Neural-network predictions for materials that may not exist

At the ML-r2SCAN level, Co<sub>3</sub>Al/Al<sub>2</sub>O<sub>3</sub> (remark: a learned potential made the glass; this method failed a lab check) shows an effective work function of 4.08 eV.
According to ML-r2SCAN, Pt<sub>3</sub>Au/SiO<sub>2</sub> (remark: a learned potential made the glass; this method failed a lab check) has an effective work function of 5.07 eV.